Estimates from a network trained on simulations for possibly hypothetical materials:

Calculations on Sr6MnGeO2 [R32] with ML-DFT (r2SCAN) yield a magnetization M of 0.006 μB/atom.